{"compound": "amorphous lanthanum niobium bismuth oxide (La0.53Nb0.36Bi0.11O1.86)", "method": "ML-r²SCAN with HSE06's shift", "remark": "a learned potential made the glass; this method failed a lab check", "estimated Tauc optical gap [eV]": 4.3}
{"compound": "amorphous Se-Te-As (30 at.% Te and 27 at.% As, balance Se)", "method": "ML-r²SCAN+D3", "remark": "a learned potential made the glass", "E_form [eV/atom]": 0.0}
{"compound": "bilayer of La2Te3", "method": "ML-r²SCAN+rVV10", "remark": "this method failed a lab check", "W_sep [J m⁻²]": 0.28}
{"compound": "amorphous Ge22Si12Te9S51Se6", "method": "an ML model of a learned potential", "ρ_mass [g/cm3]": 2.8}
{"compound": "amorphous zirconium aluminum tantalum silicon oxide (Zr0.54Al0.28Ta0.15Si0.03O1.935)", "method": "ML-r2SCAN", "remark": "a learned potential made the glass", "low-frequency dielectric constant": 18}
{"compound": "SSeW", "space_group": "No. 160", "method": "ML-r²SCAN+rVV10", "remark": "without LO-TO splitting", "maximum zone-center phonon frequency (no LO-TO splitting) [1/cm]": 418}
{"compound": "ZrNi2Ga/silicon (001) metal-semiconductor junction, with interfacial H", "method": "ML-r²SCAN with HSE06 band edges", "remark": "this method failed a lab check", "n-SBH [eV]": 0.3}
{"compound": "GeS2", "space_group": "No. 22", "method": "ML-r2SCAN", "estimated energy gap [eV]": 2.8}
{"compound": "orthorhombic SrCaSn (101) on hexagonal tungsten diselenide (0001)", "method": "ML-r²SCAN+rVV10 with HSE06 band edges", "barrier height for holes going from SrCaSn to WSe2 [eV]": 0.9}
{"compound": "Be3N4W", "space_group": "No. 54", "method": "ML-HSE06", "estimated energy gap [eV]": 3.9}
{"compound": "Pt3Sn (111) on lanthanum indate (001) (orthorhombic perovskite type)", "method": "ML-r²SCAN+rVV10 with HSE06 band edges", "n-SBH [eV]": 2.1}
{"compound": "amorphous (In0.62Ga0.24Al0.14)2O3", "method": "ML-r²SCAN+rVV10", "remark": "a learned potential made the glass", "mass density ρ_m [g/cm3]": 6.1}